Learned estimates of DFT results for materials that may not exist (not calculations)

ML-DD-RSH-CAM predicts that a Li-for-Mg substitution in Al4 Mg2 O18 Si5 [Cccm, orthorhombic] (remark: further charges may be stable) has a (0/−1) CTL above the VBM of 2.92 eV.
ML-r2SCAN with HSE06 band edges predicts that an Ag-on-Zn antisite in Ag4 Ge2 S7 Zn1 [Cc, monoclinic] (remark: further charges may be stable) has a (0/−1) CTL above the VBM of 0.35 eV.
ML-HSE06 hybrid DFT predicts that Co on Hf's site in Ca6HfO8 [Fm-3m] (remark: further charges may be stable) has a (0/−1) CTL above the VBM of 1.97 eV.
ML-HSE06 hybrid DFT predicts that interstitial H in C15H21BrO [P2_1, monoclinic] (remark: further charges may be stable) has a (0/−1) CTL above the VBM of 3.41 eV.
ML-r2SCAN with HSE06 band edges predicts that an Al-for-Si substitution in Ca1 O6 Si2 Zn1 [C2/c, monoclinic] (remark: further charges may be stable) has a (0/−1) CTL above the VBM of 1.39 eV.
ML-DD-RSH-CAM predicts that a Mg-for-Ga substitution in Ga1 K1 P2 S7 [C2, monoclinic] (remark: further charges may be stable) has a (0/−1) CTL above the VBM of 1.00 eV.
ML-r2SCAN with HSE06 band edges gives N on O's site in Ba2P2IrO9 [P-1] (remark: further charges may be stable) a (0/−1) CTL above the VBM of 1.59 eV.
ML-HSE06 hybrid DFT predicts that a Ni-for-Te substitution in Br3 Nb1 Os1 Te1 [P1, triclinic] (remark: further charges may be stable) has a (0/−1) CTL above the VBM of 0.66 eV.
ML-r2SCAN with HSE06 band edges predicts that a Ti-for-Al substitution in Al2 Mg1 S4 [Pnma, orthorhombic] (remark: further charges may be stable) has a (0/−1) CTL above the VBM of 3.48 eV.
ML-DD-RSH-CAM predicts that H at an interstitial site in Lu1 Te2 Tl1 [R-3m, rhombohedral] (remark: further charges may be stable) has a (0/−1) CTL above the VBM of 0.03 eV.
ML-r2SCAN with HSE06 band edges predicts that C on O's site in TiGeO4 [Cmmm] (remark: further charges may be stable) has a (0/−1) CTL above the VBM of 1.99 eV.
ML-r2SCAN with HSE06 band edges predicts that an Al-on-Ba antisite in Al4 Ba1 S7 [Pmn2_1, orthorhombic] (remark: further charges may be stable) has a (0/−1) CTL above the VBM of 2.63 eV.
ML-r2SCAN+rVV10 with HSE06 band edges predicts that a N-for-S substitution in In1 S6 Tl3 Tm2 [C2/m, monoclinic] (remark: further charges may be stable; 4f levels left out) has a (0/−1) CTL above the VBM of 0.00 eV.
ML-DD-RSH-CAM predicts that an Al-for-Sn substitution in Ba1 F6 Sn1 [R-3, rhombohedral] (remark: further charges may be stable) has a (0/−1) CTL above the VBM of 4.67 eV.
ML-r2SCAN with HSE06 band edges predicts that an Au vacancy defect in Au1 F1 Ra1 S1 [Cmme, orthorhombic] (remark: further charges may be stable) has a (0/−1) CTL above the VBM of 0.13 eV.
ML-HSE06 hybrid DFT gives a C-for-O substitution in Ge1 O4 Sr2 [Fddd, orthorhombic] (remark: further charges may be stable) a (0/−1) CTL above the VBM of 3.85 eV.
ML-HSE06 hybrid DFT gives Zr on Si's site in Ag8SiTe6 [Pna21] (remark: further charges may be stable) a (0/−1) CTL above the VBM of 1.09 eV.
ML-r2SCAN with HSE06 band edges gives B on Si's site in Ca3SiO [Imma] (remark: further charges may be stable) a (0/−1) CTL above the VBM of 0.11 eV.
ML-HSE06 hybrid DFT gives a Mg-for-Al substitution in β-AgAlO2 (remark: further charges may be stable) a (0/−1) CTL above the VBM of 0.70 eV.
ML-r2SCAN with HSE06 band edges gives interstitial O in SrSnO3 [R-3c] (remark: further charges may be stable) a (0/−1) CTL above the VBM of 2.65 eV.
ML-DD-RSH-CAM gives an Al-for-Dy substitution in Bi2 Dy1 I1 O4 [P4/mmm, tetragonal] (remark: further charges may be stable; 4f levels left out) a (0/−1) CTL above the VBM of 2.87 eV.
ML-HSE06 hybrid DFT gives a Li-for-Sr substitution in Bi2 Mg2 Sr1 [P-3m1, trigonal] (remark: further charges may be stable) a (0/−1) CTL above the VBM of 0.01 eV.
ML-HSE06 hybrid DFT predicts that a Zn-for-Ga substitution in Ga3 O7 P1 [R3m, rhombohedral] (remark: further charges may be stable) has a (0/−1) CTL above the VBM of 1.19 eV.
ML-DD-RSH-CAM gives interstitial Cl in ordered MgBr0.5Cl1.5 [R-3m, rhombohedral] (remark: further charges may be stable) a (0/−1) CTL above the VBM of 3.75 eV.
ML-DD-RSH-CAM gives a S vacancy defect in In1 P2 S8 Sn1 Tl1 [P2_1, monoclinic] (remark: further charges may be stable) a (0/−1) CTL above the VBM of 2.49 eV.
ML-DD-RSH-CAM predicts that a Eu-on-Y antisite in Eu1 Mo2 O9 Y1 [C2/c, monoclinic] (remark: further charges may be stable) has a (0/−1) CTL above the VBM of 3.74 eV.
ML-r2SCAN with HSE06 band edges gives a Na vacancy defect in Ba4 F10 Na1 [C2/m, monoclinic] (remark: further charges may be stable) a (0/−1) CTL above the VBM of 1.36 eV.
ML-r2SCAN with HSE06 band edges predicts that interstitial Li in Li3P [Fm-3m] (remark: further charges may be stable) has a (0/−1) CTL above the VBM of 1.92 eV.
ML-DD-RSH-CAM gives Li on K's site in KCr3S5 [C2/m] (remark: further charges may be stable) a (0/−1) CTL above the VBM of 1.68 eV.
ML-r2SCAN with HSE06 band edges predicts that a Br-for-S substitution in Ca2 P2 S6 [P2_1/c, monoclinic] (remark: further charges may be stable) has a (0/−1) CTL above the VBM of 2.31 eV.
ML-r2SCAN with HSE06 band edges gives Sb on Te's site in Bi2TeO6 [P21/c] (remark: further charges may be stable) a (0/−1) CTL above the VBM of 1.19 eV.
ML-DD-RSH-CAM predicts that Np on Lu's site in LuNpO4 [P2/c] (remark: further charges may be stable) has a (0/−1) CTL above the VBM of 3.31 eV.